At the ML-r2SCAN shifted to the HSE06 gap level, RbCaH2F (P4/mmm) shows an onset of direct absorption at 10 per μm of 5.18 eV. At the ML-r2SCAN+rVV10 shifted to the HSE06 gap level, Tl2Te2S (#62) shows an onset of direct absorption at 10 per μm of 1.53 eV. At the ML-r2SCAN+U shifted to the HSE06 gap level, ZnFePoW3N6O9 (Pmma) shows an onset of direct absorption at 10 per μm of 2.57 eV. At the ML-r2SCAN+rVV10 shifted to the HSE06 gap level, (C4H4N2)(C2I2) (#2) shows an onset of direct absorption at 10 per μm of 3.85 eV. According to ML-r2SCAN+rVV10 shifted to the HSE06 gap, BaMg3Te4 (#6) has an onset of direct absorption at 10 per μm of 3.50 eV. According to ML-r2SCAN+rVV10 shifted to the HSE06 gap, Ce2Pu4Cu6Mo3S19 (P-1) has an onset of direct absorption at 10 per μm of 1.56 eV. At the ML-r2SCAN+rVV10 shifted to the HSE06 gap level, CaPaF6 (#12) shows an onset of direct absorption at 10 per μm of 7.72 eV. At the ML-r2SCAN shifted to the HSE06 gap level, Mg2Zn2HgGeS6 (#31) shows an onset of direct absorption at 10 per μm of 3.19 eV. According to ML-r2SCAN shifted to the HSE06 gap, Dy3BeSiO7 (P63) has an onset of direct absorption at 10 per μm of 3.05 eV. At the ML-r2SCAN shifted to the HSE06 gap level, MgHgS2 (#115) shows an onset of direct absorption at 10 per μm of 3.16 eV. At the ML-r2SCAN+rVV10 shifted to the HSE06 gap level, C6H4Cl2CuN2Eu (#11) shows an onset of direct absorption at 10 per μm of 1.74 eV. At the ML-r2SCAN+rVV10 shifted to the HSE06 gap level, Fr2Pd3Se4 (#69) shows an onset of direct absorption at 10 per μm of 2.42 eV. At the ML-r2SCAN+rVV10 shifted to the HSE06 gap level, C3H9Cl2Bi5 (#2) shows an onset of direct absorption at 10 per μm of 2.48 eV. At the ML-r2SCAN+rVV10 shifted to the HSE06 gap level, TlInTe2S6 (#2) shows an onset of direct absorption at 10 per μm of 2.12 eV. According to ML-r2SCAN shifted to the HSE06 gap, Rb2NaTeO4 (#82) has an onset of direct absorption at 10 per μm of 2.79 eV. At the ML-r2SCAN+U shifted to the HSE06 gap level, Gd2CoSeO6 (#14) shows an onset of direct absorption at 10 per μm of 4.09 eV. At the ML-r2SCAN+U shifted to the HSE06 gap level, BiAlMoO6 (#33) shows an onset of direct absorption at 10 per μm of 3.89 eV. At the ML-r2SCAN shifted to the HSE06 gap level, YSc3C3 (#161) shows an onset of direct absorption at 10 per μm of 1.84 eV. According to ML-r2SCAN+rVV10 shifted to the HSE06 gap, PbO6Br2 (#2) has an onset of direct absorption at 10 per μm of 3.65 eV. At the ML-r2SCAN+rVV10 shifted to the HSE06 gap level, C11H11CdNO5 (P-1) shows an onset of direct absorption at 10 per μm of 4.94 eV. At the ML-r2SCAN+rVV10 shifted to the HSE06 gap level, CsDySe2 (#166) shows an onset of direct absorption at 10 per μm of 3.49 eV. At the ML-r2SCAN+rVV10 shifted to the HSE06 gap level, Th2H2TeS2 (#166) shows an onset of direct absorption at 10 per μm of 3.52 eV. At the ML-r2SCAN+rVV10 shifted to the HSE06 gap level, B8H16Pd6S2 (#15) shows an onset of direct absorption at 10 per μm of 2.57 eV. According to ML-r2SCAN shifted to the HSE06 gap, YNb3O6 (#193) has an onset of direct absorption at 10 per μm of 2.51 eV.